Surrogate-model predictions for known or invented materials

C$_{12}$H$_8$MnN$_6$O$_5$ [P6$_3$mc] by ML-r2SCAN+rVV10 => E(VB) − E(VB−1) 0.00 eV
Ba$_2$MgB$_6$O$_{12}$ [R$\bar{3}$], for T = 300 K by ML-DFT-r2SCAN => lattice thermal conductivity at a grain size of 100 nm 2.1 W/(m K)